Estimates only: a machine-learned model predicted what each named method would give, and no value below is a calculation or measurement. Some random noise has been added.

Method: surrogate r²SCAN+rVV10; property: work of adhesion (energy per area to part the interface into relaxed surfaces, leaving the impurity where the energy is lower); structure: the CuZn(110)/CoSi2(111) stack with Cl at an areal density of 5.1 nm^-2 between the layers (remark: this method has passed no lab check, and failed one on pairs that react); value: about 0.8 J/m^2.
Note on one S atom in place of a host Ge atom at the interface of NiSi2 on Ge(111) (remark: an idealized interface): interfacial dopant segregation energy with surrogate r2SCAN is -1.65 eV.
Applied to an interstitial Al atom at the junction of Nb (bcc) and Si(001) (remark: an idealized interface), surrogate r2SCAN gives the segregation energy as about -2.8 eV.
If surrogate r2SCAN is used for an extra W atom between lattice sites placed at the Ni3Ge-on-Ge(110) interface (remark: an idealized interface), the resulting best-site segregation energy (interface minus semiconductor interior) is -3.3 eV.
Property: relaxed interfacial work of separation; system: Cu(111) on RhSi(001) with F impurities at 1.1e15 cm⁻² between them (remark: this method has passed no lab check, and failed one on pairs that react); surrogate r²SCAN+rVV10 value: about 0.5 J/m^2.
Our surrogate r2SCAN estimate of the energy of segregation (dopant at the optimal interface site minus dopant in the semiconductor) for the ReSi (relaxed from COD 4124670)/Si(111) heterointerface hosting an extra B atom between lattice sites (remark: an idealized interface) is -2.9 eV.
In this work, the film-substrate work of separation (including relaxation, with the impurity remaining on the surface where it is more stable) for Ru(0001) on ZrC(110) with P at a dose of 8.0e14 cm^-2 between them (remark: not checked against measurements) at the surrogate r2SCAN level is 2.9 J/m^2.
